CdGa$_{6}$Zn$_{6}$ [Immm] was studied in ML-r²SCAN, where its width of the hyperbolic frequency range equals 0.00 eV.
Within ML-r²SCAN, Ca$_{3}$Ag$_{3}$Au$_{2}$ [P$\bar{6}$2m] is found to have a width of the hyperbolic frequency range of 0.00 eV.
ZnAl [P4/nmm] was studied in ML-r²SCAN, where its width of the hyperbolic frequency range equals 0.00 eV.
CuP [Cmcm] was studied in ML-r²SCAN, where its width of the hyperbolic frequency range equals 0.00 eV.
Within ML-r²SCAN, Sc$_{10}$Ni$_{7}$AsP$_{9}$Ir$_{7}$ [P4/nmm] is found to have a width of the hyperbolic frequency range of 0.00 eV.
SrRh$_{3}$P [P4mm] was studied in ML-r²SCAN, where its width of the hyperbolic frequency range equals 0.00 eV.
Within ML-r²SCAN, La$_{3}$RuIn$_{3}$Si$_{2}$ [P2$_{1}$/m] is found to have a width of the hyperbolic frequency range of 0.00 eV.
Mg6Zn13CuAg3 [Cmme] was studied in ML-r²SCAN, where its width of the hyperbolic frequency range equals 0.00 eV.